Calculated results with some random noise added

| Compound | Symmetry | System | Method | Remark | Result |
|---|---|---|---|---|---|
| zinc-blende GaAs | - | As vacancy complexed with Cu substituting for Ga | approximate HSE06 | v_As can rearrange into a lower defect | Eb (energy released on pairing) for Cu_Ga^0 + V_As^+ -> (Cu_Ga–V_As)^+ 1.48 eV |
| monoclinic HfO2 | P2_1/c | Sc substituting for Hf complexed with N substituting for O | approximate HSE06 | N_O–Sc_Hf(+3) has rearranged away from the named sites | Eb (energy released on pairing) for N_O^4+ + Sc_Hf^- -> (N_O–Sc_Hf)^3+ 1.4 eV |
| 4H-SiC | - | Mg substituting for Si complexed with F substituting for C | approximate HSE06 | - | Eb (energy released on pairing) for F_C^+ + Mg_Si^2- -> (F_C–Mg_Si)^- 2.91 eV |
| beta-Ga2O3 | C2/m | Mg on Ga's site next to a vacancy of O | approximate HSE06 | - | Eb (energy released on pairing) for Mg_Ga^- + V_O^2+ -> (Mg_Ga–V_O)^+ 0.68 eV |
| wurtzite GaN | P63mc | interstitial F next to interstitial F | approximate HSE06 | the host may rearrange around F_i–F_i(+1); F_i can rearrange into a lower defect | Eb (energy released on pairing) for F_i^0 + F_i^+ -> (F_i–F_i)^+ 3.77 eV |